formula & method & remark & DC dielectric constant \\
\hline
(GeO₂)₀.₈₆(SiO₂)₀.₁₄ glass & ML-r2SCAN & a learned potential made the glass & 5.30 \\
amorphous Si82Ca18 oxynitride with 18% N & ML-r2SCAN & a learned potential made the glass & 6.43 \\
amorphous Al41Sn30In29 oxide & ML-r2SCAN & a learned potential made the glass & 12.8 \\
amorphous B61Y30C9 at 2.234 g/cm³ & ML-r2SCAN & a learned potential made the glass & 16.7 \\